Q: What does ML-r2SCAN+rVV10 give for C3H4BrCdN3S (space group No. 14)?
A: The valence band DOS mass is 7.2 mₑ.

Q: What does ML-r²SCAN give for Ag3F31Rb2Ta3 (space group No. 12)?
A: The average sound velocity is 1.53 km/s.

Task: estimate the ML-r2SCAN shifted to the HSE06 gap result for BaPdS4Sn (space group No. 140).
Answer: estimated absorption onset relative to the band gap 0.510 eV

Task: estimate the ML-r2SCAN+rVV10 and r2SCAN result for YSeCl (space group Pnma).
Answer: h⁺ polaron eff. mass 1.34 mₑ

Task: estimate the ML-r2SCAN+rVV10 and r2SCAN result for O3SnZr (space group No. 148).
Answer: electron–LO-phonon coupling constant αe 2.53

Q: What does ML-r²SCAN give for Au4CaMg2Zn (space group No. 166)?
A: The average sound velocity is 1.60 km/s.

Task: estimate the ML-r2SCAN+rVV10 result for MnS3Zr (space group No. 11) (at T = 300 K).
Answer: frequency at 50% cumulative lattice thermal conductivity 55.9 1/cm

Task: estimate the ML-r2SCAN shifted to the HSE06 gap result for Cu2Li2NpS4 (space group No. 12).
Answer: absorption threshold for vertical transitions at α = 1 μm⁻¹ 1.90 eV